Calculated results with some random noise added

compound & symmetry & system & theory & pair binding energy for (Y$_\text{Zr}$–V$_\text{O}$) (q = -1) formed from Y$_\text{Zr}$ (q = -1) + V$_\text{O}$ (q = 0) (positive if bound) [eV] \\
\hline
HfZrO4 & Pc & Y on Zr's site next to a vacancy of O, an ordered alloy & approximate HSE06 & -0.08 \\